formula, space group, theory, energy at which direct absorption first reaches 1 per micrometre [eV]
Mn2RaF6, P-31m, ML-r2SCAN+U shifted to the HSE06 gap, 6.08
NiNaTb3S7, P63, ML-r2SCAN shifted to the HSE06 gap, 1.65